Estimates, from a fitted model

Columns: ML-estimated linear thermal expansion coefficient [10⁻⁶/K]; ML-estimated bulk modulus [gigapascals]; ML-estimated mean atomic volume [Å³]; ML-estimated modulus of elasticity [gigapascals]; ML-estimated melting point [K]
RbY(MoO$_{4}$)$_{2}$, 14.7 51 15.8 58 1392
InPrSe$_{2}$, 15.8 41.8 28 53 1360
K$_{0.98}$Fe$_{0.77}$Co$_{0.23}$O$_{2}$, 14.1 71 15.3 69 1376
K$_{2}$Li$_{4}$Se$_{3}$, 29.3 28.1 22 44 1216
cubic Ni$_{1.04}$Mg$_{0.96}$LaO$_{4}$ (Fd-3m), 11.6 153 11.5 170 1843
Sr$_{2}$In$_{0.5}$Fe$_{0.5}$CoO$_{5.89}$, 10.9 140 12.2 140 1497
Sc$_{0.7}$Zr$_{0.3}$Al$_{3}$, 14.8 92 17.5 170 1659
Ga$_{1.99}$Fe$_{0.01}$SiO$_{5}$, 6.6 156 11.0 200 1789
CdHfS$_{3}$, 9.3 65 22 71 1477
GaGe$_{2}$KO$_{6}$, 8.6 83 13.2 120 1479
Ga7Sr3O15 (Cmc21), 9.3 96 13.5 120 1801
ZnGeAu$_{2}$S$_{6}$, 13.4 26.8 22 40 904
CeCoAsO, 13.0 98 16.8 130 1863
RbSm(SO4)2, 19.5 48.1 14.0 60 1128
Ba$_{3.09}$Nd$_{0.91}$Bi$_{3}$, 15.5 32.1 40 44 1553
Sr$_{2}$Re$_{2}$O$_{7}$, 8.2 169 12.8 200 1813